Surrogate-model predictions

Cu$_3$Au(111) bonded to YAlO$_3$(100) (orthorhombic perovskite type)
functional: ML-r²SCAN+rVV10
remark: this method failed a lab check: a work of adhesion's change between two substrates
ideal work of separation: 1.02 J/m²

tetragonal CrO$_2$(100) deposited on orthorhombic BaPbO$_3$(121)
functional: ML-r²SCAN+rVV10
remark: this method failed a lab check: work of separation
ideal work of separation: 2.39 J/m²

Ta(110) bonded to SiC(10$\bar{1}$0) (4H structure)
functional: ML-r²SCAN+rVV10
remark: this method failed its lab check
ideal work of separation: 3.87 J/m²

L12 Ni$_3$Si(110) deposited on trigonal ZrTe$_2$(0001)
functional: ML-r²SCAN+rVV10
ideal work of separation: 1.82 J/m²